LiMnO4·3H2O (P63mc) by ML-r2SCAN+rVV10 → hole mass 11 m_e
amorphous Fe<sub>0.63</sub>B<sub>0.28</sub>W<sub>0.09</sub> by ML-DFT-r2SCAN (remark: a learned potential made the glass) → formation energy 0.0 eV/atom
TlZn<sub>2</sub>KSb<sub>2</sub> (P-3m1) by ML-DFT-r2SCAN → mean lattice thermal conductivity with one isotope of each element at 300 K by the Boltzmann equation in r2SCAN 1.1 W/(m K)
CuCaLiGeSe<sub>4</sub> (I-4) by ML-DFT-HSE06 → predicted band gap 2.0 eV